# Machine-learning estimates for possibly hypothetical materials

According to ML-r²SCAN+rVV10, an Al(111)/GaAs(110) stack (remark: this method failed a lab check) has a work of separation W_sep of 0.9 J/m2.

According to ML-r²SCAN+rVV10, P63mc ZnO(11-20) on R-3m AgInO2(11-20) (remark: this method failed a lab check) has a work of separation W_sep of 1.4 J/m2.

According to ML-r²SCAN+rVV10, a LuMg(110)/RuAl(110) stack (remark: this method failed a lab check) has a work of separation W_sep of 3.7 J/m2.

According to ML-r²SCAN+rVV10, an AlP(110)/AgInTe2(001) stack (remark: this method failed a lab check) has a work of separation W_sep of 0.7 J/m2.

At the ML-r²SCAN+rVV10 level, a Cu2GeTe3(010)/Sb2S3(100) stack (remark: this method failed a lab check) shows a work of separation W_sep of 0.2 J/m2.

According to ML-r²SCAN+rVV10, a NiSi3P4(102)/CaCO3(21-34) stack (remark: this method failed a lab check) has a work of separation W_sep of 0.8 J/m2.

At the ML-r²SCAN+rVV10 level, Cmc21 WP2(010) on R-3c IrF3(0001) (remark: this method failed a lab check) shows a work of separation W_sep of 2.0 J/m2.

At the ML-r²SCAN+rVV10 level, a MgO(100)/ZnO(0001)A stack (remark: this method failed a lab check) shows a work of separation W_sep of 1.5 J/m2.

According to ML-r²SCAN+rVV10, a MgO2H2(0001)/BiScO3(010) stack (remark: this method failed a lab check) has a work of separation W_sep of 0.6 J/m2.

At the ML-r²SCAN+rVV10 level, P4/nmm NaMgAs(001) on Fm-3m YN(100) (remark: this method failed a lab check) shows a work of separation W_sep of 0.6 J/m2.

At the ML-r²SCAN+rVV10 level, a cubic PbTiO3(110)/Ca3AsN(100) stack (remark: this method failed a lab check) shows a work of separation W_sep of 1.5 J/m2.

According to ML-r²SCAN+rVV10, a SnSb2Te4(0001)/Ta2Ni(211) stack, coincidence cell 3 (remark: this method failed a lab check) has a work of separation W_sep of 2.4 J/m2.

At the ML-r²SCAN+rVV10 level, P-3m1 TiTe2(0001) on Fm-3m HfC(100) (remark: this method failed a lab check) shows a work of separation W_sep of 0.7 J/m2.

At the ML-r²SCAN+rVV10 level, a Mo2N(001)/bcc W(110) stack (remark: this method failed a lab check) shows a work of separation W_sep of 4.5 J/m2.

At the ML-r²SCAN+rVV10 level, a LiPd(0001)/InSe(0001) [P-6m2] stack (remark: this method failed a lab check) shows a work of separation W_sep of 1.0 J/m2.

At the ML-r²SCAN+rVV10 level, a ZrN(100)/hexagonal MoTe2(0001) stack (remark: this method failed a lab check) shows a work of separation W_sep of 1.0 J/m2.

According to ML-r²SCAN+rVV10, a CaWO4(001)/AlF3(01-12) stack (remark: this method failed a lab check) has a work of separation W_sep of 1.1 J/m2.

At the ML-r²SCAN+rVV10 level, I4/mmm MoSi2(001) on Fd-3m HfMo2(100) (remark: this method failed a lab check) shows a work of separation W_sep of 5.0 J/m2.

According to ML-r²SCAN+rVV10, a fcc Co(111)/InGaP2(001) [zincblende (100)] stack (remark: this method failed a lab check) has a work of separation W_sep of 2.3 J/m2.

At the ML-r²SCAN+rVV10 level, a Co2FeGa(110)/Ti2AlC(0001) stack (remark: this method failed a lab check) shows a work of separation W_sep of 4.7 J/m2.

According to ML-r²SCAN+rVV10, Fm-3m KF(100) on Pn-3m SiC2N4(110) (remark: this method failed a lab check) has a work of separation W_sep of 0.1 J/m2.

At the ML-r²SCAN+rVV10 level, Fm-3m Cu(111) on Fddd Sc2S3(001) (remark: this method failed a lab check) shows a work of separation W_sep of 1.1 J/m2.

According to ML-r²SCAN+rVV10, Amm2 BaTiO3(010) on R-3m Cs2O(10-14) (remark: this method failed a lab check) has a work of separation W_sep of 0.7 J/m2.

According to ML-r²SCAN+rVV10, I4/mmm TiAl3(001) on C2/c LuNbO4(010) (remark: this method failed a lab check) has a work of separation W_sep of 1.6 J/m2.

According to ML-r²SCAN+rVV10, a Sb2Te3(0001)/PtF4(010) stack (remark: this method failed a lab check) has a work of separation W_sep of 0.9 J/m2.

According to ML-r²SCAN+rVV10, a HfIr3(110)/BaI2(100) stack (remark: this method failed a lab check) has a work of separation W_sep of 1.2 J/m2.

According to ML-r²SCAN+rVV10, a PbSe(100)/Y2Ge2O7(001) stack (remark: this method failed a lab check) has a work of separation W_sep of 0.6 J/m2.

According to ML-r²SCAN+rVV10, a Pt3Si(10-1)/Ca3Ti2O7(110) stack, coincidence cell 3 (remark: this method failed a lab check) has a work of separation W_sep of 1.4 J/m2.

According to ML-r²SCAN+rVV10, P63mc InN(10-10) on Pm-3m BaSnO3(110) (remark: this method failed a lab check) has a work of separation W_sep of 1.5 J/m2.

According to ML-r²SCAN+rVV10, a CrSb(0001)/YPd3(111) stack (remark: this method failed a lab check) has a work of separation W_sep of 2.8 J/m2.

According to ML-r²SCAN+rVV10, a NaYS2(10-14)/In4Sn3O12(001) stack (remark: this method failed a lab check) has a work of separation W_sep of 1.3 J/m2.

At the ML-r²SCAN+rVV10 level, Cmcm DyCl3(001) on R-3c Cr2O3(01-12) (remark: this method failed a lab check) shows a work of separation W_sep of 0.5 J/m2.